Rough figures, taken from calculations and perturbed at random.

Q: What is the approximate r2SCAN with hybrid band edges ΔEv (MoTe₂ relative to Hf₀.₈Al₀.₂O₁.₉) for the amorphous Hf₀.₈Al₀.₂O₁.₉/MoTe₂ monolayer heterojunction (remark: a learned potential made the glass; this method failed its lab check)? A: 3.39 eV.
In this work, the trap level Et − Ev (0/-1) for a complex of Al substituting for Sc and Zr substituting for Sc (Al_Sc–Zr_Sc) in cubic scandium oxide at the approximate HSE06 hybrid DFT level is 5.2 eV.
The short answer is that the approximate HSE06 hybrid DFT trap depth Ec − Et (+2/+1) for a complex of La substituting for Hf and Zr substituting for Hf (La_Hf–Zr_Hf) in polar orthorhombic hafnium oxide (Pca2₁) (remark: the host may rearrange around La_Hf–Zr_Hf(+1); the host may rearrange around La_Hf–Zr_Hf(+2)) is 5.6 eV.
The approximate HSE06 hybrid DFT data give the segregation energy from bulk Si for an interfacial Mg_Ge or Mg_Si defect in the Si₀.₇₅Ge₀.₂₅/Si(001) heterostructure (impurity sheet density 1.69×10¹⁴ cm⁻²) (remark: the alloy is an ordered stand-in) as about -0.3 eV.
The approximate HSE06 hybrid DFT number for the trap depth Ec − Et (+3/+2) of an oxygen–yttrium divacancy (V_O–V_Y) in bixbyite yttrium oxide (remark: the host may rearrange around v_O–v_Y(+3); the host may rearrange around v_O–v_Y(+2)) is about 4.82 eV.
Based on approximate r2SCAN with HSE06 band edges, the Schottky barrier height for electrons for Nb3Sn on Cd2SeTe(001) (remark: this method failed its lab check) is estimated at about 0.3 eV.
Checked the approximate PBE0 association energy (energy cost of separating the pair) for (C_O-Sr_Hf)⁻² formed from C_O⁰ + Sr_Hf⁻² for a complex of C substituting for O and Sr substituting for Hf (C_O–Sr_Hf) in ordered Hf₀.₅Zr₀.₅O₂ (Pc, alloy in an ordered configuration) and got 1.0 eV.
The association energy (energy cost of separating the pair) for neutral pair from neutral constituents that approximate HSE06 hybrid DFT assigns to a complex of Cu substituting for Ga and Sn substituting for Ga (Cu_Ga–Sn_Ga) in cubic gallium arsenide is 1.21 eV.
